# Surrogate-model predictions (not simulated directly)

When tetragonal Rb2LaTa2O7Br (P4/mmm) is calculated with ML-DFT (r2SCAN), the birefringence is 0.099.